Estimates, from a fitted model

Columns: ML-estimated band-gap energy [eV]; ML-estimated energy of formation [eV/atom]
EuCu2Si0.94Ge0.06S4 is 2.4 -1.1
Sr6CrBi8O21 is 2.5 -2.0
Ag2K2GeO4 is 2.7 -1.4
Sn0.24Ge0.76Se is 1.0 -0.33
Cu3Sb0.69Ge0.31S4 is 1.0 -0.31
Y1.9Er0.1HfS5 is 1.6 -2.2
C2.4Ru0.6H2 is 3.1 0.13
AgSbP2Se6 is 1.7 -0.19
KPrSe4 is 1.6 -1.3
Ta0.02Nb1.98O5 is 3.3 -2.8
R-3m BO0.15S0.85 is 3.1 -0.67
P-3 Na2Sn(AsS3)2 is 1.9 -0.62
Li1.8K0.2CdGeS4 is 3.1 -1.0
Se0.85S0.15 is 2.0 0.01
Pnma KYW0.05Te1.95O6 is 3.7 -2.1
Gd2ZrZnO6 is 5.1 -3.4